# Predictions of a model fitted to DFT for known or invented materials (not calculations)

According to ML-r²SCAN + spin-orbit coupling, Hg3SbBr3 (Pm-3m) has a linear spin-splitting coefficient of the conduction band of 0.0000 eV Å. According to ML-r2SCAN meta-GGA, Ga<sub>2</sub>Te<sub>3</sub> (gallium(III) telluride) (P2<sub>1</sub>/c) has a non-SOC r2SCAN band gap of 1.12 eV. According to ML-r2SCAN meta-GGA, a neutral N vacancy in ScHf9N9 (P-1) has a vacancy-induced Δμ<sub>tot</sub> of 0.000 μ_B. At the ML-r2SCAN meta-GGA level, Al<sub>3</sub>VTi<sub>6</sub> (P2<sub>1</sub>/m) shows a lowest plasmon energy ħω_pl of 16.6 eV. At the ML-r²SCAN shifted to the HSE06 gap level, YbBaSi<sub>4</sub>N<sub>7</sub> (P6<sub>3</sub>mc) shows an optical absorption edge at 1 μm⁻¹ (direct transitions only) of 3.64 eV. According to ML-r²SCAN shifted to the HSE06 gap, Cs<sub>8</sub>N<sub>21</sub>OH (Pmm2) has an absorption coefficient at 589 nm from direct transitions of 0.0 per μm. At the ML-r²SCAN+rVV10 level, the interface between Bi(0001) and X1 oxyorthosilicate-type La<sub>2</sub>SiO<sub>5</sub>(100) shows an interface spacing of 2.82 Å. According to ML-r2SCAN meta-GGA, CuNi<sub>2</sub>MnN (P4/mmm) has a cohesive energy E<sub>c</sub> of 4.41 eV/atom. At the ML-r²SCAN+rVV10 level, CaSr<sub>5</sub>Te<sub>6</sub> (C2/m) shows an elastic modulus c<sub>66</sub> of 23.8 GPa. At the ML-r2SCAN meta-GGA level, ScRhAuZn (I-4m2) shows a N(E<sub>F</sub>) of 0.317 per eV per atom. According to ML-r2SCAN meta-GGA, WSrBa<sub>2</sub>O<sub>6</sub> (P2<sub>1</sub>/c) (absolute temperature 300 K) has a lattice thermal conductivity at a grain size of 100 nm of 1.14 W m⁻¹ K⁻¹. According to ML-r²SCAN+rVV10, Ga2BIrPdSe10 (P1) has an estimated change in band gap per unit volumetric strain of 1.46 eV.